Ca₃Pt₂Ga [Fd3̄m, #227], (551)-oriented surface by ML-DFT (r2SCAN) => surface energy 0.83 J/m²